Estimates for ideal, clean interfaces

cubic Nb(110)/cubic ZnGa$_{2}$O$_{4}$(110) by estimated r2SCAN+rVV10 (remark: this method failed a lab check: work of separation) => W$_{sep}$ 3.05 J/m2
cubic CsHgF$_{3}$(100)/orthorhombic LaFeO$_{3}$(100) by estimated r2SCAN+rVV10 => W$_{sep}$ 1.68 J/m2
hexagonal Be(10$\bar{1}$1)/hexagonal MoP(10$\bar{1}$0) by estimated r2SCAN+rVV10 => W$_{sep}$ 2.31 J/m2
cubic Na$_{3}$OCl(100)/cubic PbSe(110) by estimated r2SCAN+rVV10 => W$_{sep}$ 0.67 J/m2